| compound | symmetry | theory | mean linear thermal expansion at 300 K [ppm/K] |
|---|---|---|---|
| strontium platinum oxide (Sr4PtO6) | R-3c, #167 | ML-DFT (r2SCAN) | 11.9 |